# Learned estimates of DFT results for known or invented materials (not first-principles results)

1. Zn8Te7SeF48 (Cm): ML-HSE electronic permittivity 2.3
2. Cd3MnS4 (P-43m): ML-r2SCAN+rVV10 formation energy -0.9 eV/atom
3. Ba2Ca14La7Sc (Immm): ML-r²SCAN formation energy 0.1 eV/atom
4. Ru (10-11)/monolayer Bi2Se3: ML-r2SCAN+rVV10 unrelaxed work of separation 4.1 J/m²